Estimates for ideal, clean interfaces

{"formula": "P4/mmm TiAlN2(110) [rock salt (100)] on Pmna PdP2O6(010)", "xc": "surrogate r2SCAN+rVV10", "remark": "this method failed a lab check: work of separation", "work of interfacial separation [J/m²]": 1.9}
{"formula": "Fm-3m Al(110) on Fm-3m Ca(100)", "xc": "surrogate r2SCAN+rVV10", "work of interfacial separation [J/m²]": 1.8}
{"formula": "Y(0001) bonded to Ti-terminated Ti2GaC(0001) (211 MAX type)", "xc": "surrogate r2SCAN+rVV10", "remark": "this method has passed no lab check, and failed one on pairs that react", "work of separation (WoS) [J/m²]": 3}
{"formula": "Fm-3m Cu(100) on Fd-3m Pd13Te3(100)", "xc": "surrogate r2SCAN+rVV10", "work of interfacial separation [J/m²]": 3.1}
{"formula": "Pmc21 InGaN2(110) [wurtzite (10-10)] on I4/mmm Bi2O2Se(112)", "xc": "surrogate r2SCAN+rVV10", "work of interfacial separation [J/m²]": 1.7}
{"formula": "Fm-3m Cu(110) on P63/mmc Ru(10-11)", "xc": "surrogate r2SCAN+rVV10", "work of interfacial separation [J/m²]": 3.8}
{"formula": "P63/mmc PtSb(10-10) on P-4m2 Si3Ge(210) [diamond structure (310)]", "xc": "surrogate r2SCAN+rVV10", "remark": "this method failed a lab check: work of separation", "work of interfacial separation [J/m²]": 2}
{"formula": "R-3m PtCoO2(01-12) on I-42d MgSiAs2(001)", "xc": "surrogate r2SCAN+rVV10", "remark": "this method failed a lab check: work of separation", "work of interfacial separation [J/m²]": 2.2}
{"formula": "Fd-3m YNi2(100) on Pm-3m AuZn(100)", "xc": "surrogate r2SCAN+rVV10", "work of interfacial separation [J/m²]": 3.2}
{"formula": "Pnma NiSi(011) on R-3m Sr2NI(10-11)", "xc": "surrogate r2SCAN+rVV10", "remark": "this method failed a lab check: work of separation", "work of interfacial separation [J/m²]": 0.8}
{"formula": "P63/mmc Ti2GaN(0001) on I4/mmm HfH2(101)", "xc": "surrogate r2SCAN+rVV10", "work of interfacial separation [J/m²]": 3.5}
{"formula": "Pm-3m TiIr3(100) on Fd-3m C(100)", "xc": "surrogate r2SCAN+rVV10", "remark": "this method failed a lab check: work of separation", "work of interfacial separation [J/m²]": 6.1}
{"formula": "Pbcn FeAl3Si2(001) on I4/mcm Ta2B(001)", "xc": "surrogate r2SCAN+rVV10", "work of interfacial separation [J/m²]": 4.3}
{"formula": "Pm-3m Ti3InN(100) on P6/mmm YSi2(11-20)", "xc": "surrogate r2SCAN+rVV10", "work of interfacial separation [J/m²]": 2.9}
{"formula": "P63/mmc Pm(0001) on R-3m Sb2Te2Se(0001)", "xc": "surrogate r2SCAN+rVV10", "remark": "this method failed a lab check: work of separation", "work of interfacial separation [J/m²]": 1.8}
{"formula": "Ir(111) bonded to Ta3N5(011) (pseudobrookite type)", "xc": "surrogate r2SCAN+rVV10", "remark": "this method failed its lab check", "work of separation (WoS) [J/m²]": 1.9}